Estimated by a model fitted to DFT

crystal & symmetry & system & theory & result \\
\hline
GaN & - & interstitial C neighboring a Mg dopant on a Ga site & estimated HSE06 & complex binding energy (energy released on pairing) for neutral pair from neutral constituents 2.79 eV \\
Si & - & substitutional Sb dopant neighboring a substitutional F dopant & ML-HSE06 & complex binding energy (energy released on pairing) for (F$_\text{Si}$-Sb$_\text{Si}$)$^{2+}$ from F$_\text{Si}^{+}$ + Sb$_\text{Si}^{+}$ 0.72 eV \\
HfZrO$_4$ & Pc & Sb dopant on a Zr site neighboring a N dopant on an O site, compositionally ordered alloy & estimated HSE06 & complex binding energy (energy released on pairing) for (N$_\text{O}$-Sb$_\text{Zr}$)$^{2-}$ from N$_\text{O}^{-}$ + Sb$_\text{Zr}^{-}$ 0 eV \\
AlN & - & Mg dopant on an Al site neighboring a Fe dopant on an Al site & ML-HSE06 & complex binding energy (energy released on pairing) for (Fe$_\text{Al}$-Mg$_\text{Al}$)$^{2-}$ from Fe$_\text{Al}^{-}$ + Mg$_\text{Al}^{-}$ -0.5 eV \\